Surrogate-model predictions

Task: estimate the surrogate r²SCAN+rVV10 result for the Ta (110)/HfB2 (0001) interface.
Answer: work per unit area to separate the interface into two free surfaces 7.1 J/m^2

Task: estimate the surrogate r²SCAN+rVV10 result for P63/mmc Mg(0001) on P-3m1 MgO2H2(0001) (remark: this method failed a lab check: work of separation).
Answer: work per unit area to separate the interface into two free surfaces 0.3 J/m^2

Q: What does surrogate r²SCAN+rVV10 give for the MgAs4 (101)/BaO (100) interface?
A: The work per unit area to separate the interface into two free surfaces is 0.7 J/m^2.

Task: estimate the surrogate r²SCAN+rVV10 result for the Pt3Ge2 (001)/Cu3AsS4 (010) interface (remark: this method failed a lab check: work of separation).
Answer: work per unit area to separate the interface into two free surfaces 0.9 J/m^2

Q: What does surrogate r²SCAN+rVV10 give for Fm-3m K2SiF6(110) on R-3m CuAlO2(01-12)?
A: The work per unit area to separate the interface into two free surfaces is 0.3 J/m^2.

Task: estimate the surrogate r²SCAN+rVV10 result for the MnAl (201)/Nb3Pt (100) interface.
Answer: work per unit area to separate the interface into two free surfaces 3.9 J/m^2

Task: estimate the surrogate r²SCAN+rVV10 result for I-42d CuInS2(110) on Fm-3m AgBr(110).
Answer: work per unit area to separate the interface into two free surfaces 0.8 J/m^2

Task: estimate the surrogate r²SCAN+rVV10 result for the YSi (010)/Cu3Al (100) interface.
Answer: work per unit area to separate the interface into two free surfaces 2.2 J/m^2

Q: What does surrogate r²SCAN+rVV10 give for the FeCo (110)/HoRh (111) interface?
A: The work per unit area to separate the interface into two free surfaces is 3.4 J/m^2.

Task: estimate the surrogate r²SCAN+rVV10 result for the YGe (001)/Mo5Si3 (101) interface.
Answer: work per unit area to separate the interface into two free surfaces 2.9 J/m^2

Task: estimate the surrogate r²SCAN+rVV10 result for a Ta (110) coating on scheelite-type BaWO4 (001) (remark: this method failed a lab check: a work of adhesion's change between two substrates).
Answer: reversible work per unit area to separate the interface into two free surfaces 1.7 J/m^2

Q: What does surrogate r²SCAN+rVV10 give for the SrF2 (110)/GdScO3 (001) interface?
A: The work per unit area to separate the interface into two free surfaces is 1.2 J/m^2.

Task: estimate the surrogate r²SCAN+rVV10 result for P6/mmm SrPd5(11-21) on P63/mmc Mg(10-10).
Answer: work per unit area to separate the interface into two free surfaces 2.9 J/m^2

Task: estimate the surrogate r²SCAN+rVV10 result for an Al (001) coating on S-terminated 211 MAX-type Ti2SC (0001) (remark: this method has passed no lab check, and failed one on pairs that react).
Answer: reversible work per unit area to separate the interface into two free surfaces 1.7 J/m^2

Task: estimate the surrogate r²SCAN+rVV10 result for Fm-3m Co(100) on Pbca ZnSb(010) (remark: this method failed a lab check: work of separation).
Answer: work per unit area to separate the interface into two free surfaces 2.3 J/m^2

Task: estimate the surrogate r²SCAN+rVV10 result for P-6m2 WN(0001) on P21/c MoO2(010).
Answer: work per unit area to separate the interface into two free surfaces 4.3 J/m^2

Task: estimate the surrogate r²SCAN+rVV10 result for the MgO (100)/AlTaO4 (010) interface.
Answer: work per unit area to separate the interface into two free surfaces 1.1 J/m^2

Task: estimate the surrogate r²SCAN+rVV10 result for Pm-3m VRh3(111) on P6/mmm LaZn5(0001).
Answer: work per unit area to separate the interface into two free surfaces 4.1 J/m^2

Task: estimate the surrogate r²SCAN+rVV10 result for I-42m Cu2HgGeS4(001) on P-43n Ag3PO4(100).
Answer: work per unit area to separate the interface into two free surfaces 0.7 J/m^2

Q: What does surrogate r²SCAN+rVV10 give for the Bi4Se3 (0001)/monoclinic MoO2 (010) interface?
A: The work per unit area to separate the interface into two free surfaces is 0.4 J/m^2.

Task: estimate the surrogate r²SCAN+rVV10 result for the rhombohedral CuAlO2 (11-20)/cubic CsPbBr3 (110) interface.
Answer: work per unit area to separate the interface into two free surfaces 0.6 J/m^2

Q: What does surrogate r²SCAN+rVV10 give for the ZnTe (100)/PbClF (001) interface?
A: The work per unit area to separate the interface into two free surfaces is 0.2 J/m^2.

Task: estimate the surrogate r²SCAN+rVV10 result for the TiH2 (101)/ScRh3 (111) interface.
Answer: work per unit area to separate the interface into two free surfaces 3.4 J/m^2

Task: estimate the surrogate r²SCAN+rVV10 result for the Zr (10-11)/ZrTe (10-11) interface.
Answer: work per unit area to separate the interface into two free surfaces 2.7 J/m^2